# Machine-learning estimates

We ran ML-r2SCAN+rVV10 on Si₀.₆₉Ca₀.₂₄La₀.₀₇Ox glass (remark: a learned potential made the glass) and found that its gravimetric density is 2.87 g/cm3. When Fe(Ga) in Ga₂S₃ (#44) (in the growth environment that most promotes this defect) is calculated with ML-r2SCAN with HSE06 band edges (remark: further charges may be stable), the defect formation energy at mid-gap is 0.38 eV. We ran ML-r²SCAN on Zn in the W matrix (T = 800 K) and found that its intergranular segregation free energy is -0.89 eV. We ran ML-r²SCAN on Fe₀.₈₅P₀.₁₁Si₀.₀₄ glass (remark: a learned potential made the glass; the modulus is about 15% above a fully relaxed glass's) and found that its elastic modulus is 147 GPa. When Ba2CaLa6Sb9Rh3 (P21/m) is calculated with ML-r²SCAN, the estimated bandgap energy is 0.00 eV. When Ge₀.₃₄Si₀.₃₃Se₀.₃₃ glass is calculated with ML-r²SCAN (remark: a learned potential made the glass), the static dielectric constant is 13.5. When an orthorhombic SiS₂(010)/β-ZrMo₂O₈(201̄) stack is calculated with ML-r2SCAN+rVV10 with HSE06 band edges, the ΔE_v (SiS₂ relative to ZrMo₂O₈) is 2.12 eV. When Ti₇Co₄Pt₂₀Se (#166) is calculated with ML-r²SCAN, the shear elastic modulus is 92 GPa. When an amorphous SiO₂/HfO₂ stack with an oxide layer whose cations are 50% cesium and 50% vanadium is calculated with ML-r²SCAN (remark: a learned potential made the glass; this method failed a lab check; the HfO2 is largely crystalline), the threshold voltage shift ΔV_th is -1.273 V. When a trigonal SrMg₂As₂(101̄1)/rhombohedral RhF₃(011̄2) stack is calculated with ML-r2SCAN+rVV10 (remark: this method failed a lab check), the work of separation is 1.89 J/m². When YNiBi (#194) is calculated with ML-r²SCAN, the electrical resistivity at 300 K is 43.9 μΩ-cm. We ran ML-r²SCAN on the (10-10) surface of LaNdO3 (R3c) (from the bulk band edges) (remark: 4f levels left out) and found that its ionization potential (IP) is 4.53 eV.